Estimated by a model fitted to DFT

Cl on O's site next to Mg on Ti's site in rutile TiO2 (P42/mnm) was studied in surrogate HSE06 hybrid DFT (remark: shallow levels aren't counted), where its (-/+) transition level below the conduction band equals 2.79 eV.
Within ML-estimated HSE06 hybrid DFT, carbon in an interstitial position neighboring fluorine on the oxygen site in monoclinic hafnium oxide (P2₁/c, monoclinic) (remark: shallow levels aren't counted) is found to have a (3-/2-) triple acceptor level below the conduction band of 0.37 eV.
Within ML-HSE06 hybrid DFT, nickel in an interstitial position neighboring tantalum on the gallium site in GaN (gallium nitride) (remark: shallow levels aren't counted) is found to have a (2+/3+) triple donor level below the conduction band of 2.55 eV.
Hydrogen in an interstitial position neighboring yttrium on the aluminum site in θ-alumina was studied in estimated HSE06 hybrid DFT (remark: shallow levels aren't counted), where its (-/+) transition level below the conduction band equals 2.31 eV.
Within surrogate HSE06 hybrid DFT, vanadium on the silicon site neighboring palladium on the silicon site in zinc-blende Si₀.₅Ge₀.₅ (F4̄3m, cubic) (atomically ordered alloy) (remark: shallow levels aren't counted) is found to have a (-/0) acceptor level below the conduction band of 0.63 eV.
C on Al's site next to Ga on Al's site in wurtzite AlN (P63mc) was studied in surrogate HSE06 hybrid DFT (remark: shallow levels aren't counted), where its (3-/-) transition level below the conduction band equals 0.6 eV.
Within ML-estimated HSE06 hybrid DFT, fluorine in an interstitial position neighboring a substitutional aluminum impurity in C (carbon) (Fd3̄m, cubic) (remark: shallow levels aren't counted) is found to have a (-/0) acceptor level below the conduction band of 3.62 eV.
Lithium in an interstitial position neighboring a germanium-site vacancy in hexagonal germanium dioxide was studied in surrogate HSE06 hybrid DFT (remark: shallow levels aren't counted), where its (-/0) acceptor level below the conduction band equals 2.84 eV.
Within ML-estimated HSE06 hybrid DFT, silicon on the boron site neighboring copper on the boron site in cubic boron nitride (remark: shallow levels aren't counted) is found to have a (0/+) donor level below the conduction band of 5.19 eV.
Vanadium in an interstitial position neighboring scandium on the zirconium site in monoclinic zirconia (P2₁/c, monoclinic) was studied in surrogate HSE06 hybrid DFT (remark: shallow levels aren't counted), where its (+/2+) double donor level below the conduction band equals 2.64 eV.
Potassium in an interstitial position neighboring tin on the silicon site in low quartz (silica) was studied in estimated HSE06 hybrid DFT (remark: shallow levels aren't counted), where its (-/+) transition level below the conduction band equals 2.8 eV.
O on Ge's site next to Ru on Ge's site in diamond-cubic Ge (Fd-3m) was studied in ML-HSE06 hybrid DFT (remark: shallow levels aren't counted), where its (-/0) acceptor level below the conduction band equals 0.02 eV.
Within ML-estimated HSE06 hybrid DFT, vanadium in an interstitial position neighboring lithium in an interstitial position in Si (silicon) (remark: shallow levels aren't counted) is found to have a (0/+) donor level below the conduction band of 0.25 eV.
Tin on the gallium site neighboring an arsenic antisite on the gallium site in GaAs (gallium arsenide) was studied in ML-estimated HSE06 hybrid DFT (remark: shallow levels aren't counted), where its (2+/3+) triple donor level below the conduction band equals 1.19 eV.
Cu on Hf's site next to Si on Zr's site in HfZrO4 (Pc) (an ordered alloy) was studied in ML-estimated HSE06 hybrid DFT (remark: shallow levels aren't counted), where its (0/+) donor level below the conduction band equals 4.81 eV.
Within ML-predicted HSE06 hybrid DFT, In on Mg's site next to interstitial Co in MgO (Fm-3m) (remark: shallow levels aren't counted) is found to have a (-/0) acceptor level below the conduction band of 0.39 eV.